Surrogate-model predictions

compound; space group; case; functional; remark; E(+/0) - E_VBM [eV]
tetragonal SrTiO₃; I4/mcm, no. 140; Re_Sr-Si_Ti pair; surrogate HSE06 hybrid DFT; shallow levels aren't counted; 3.04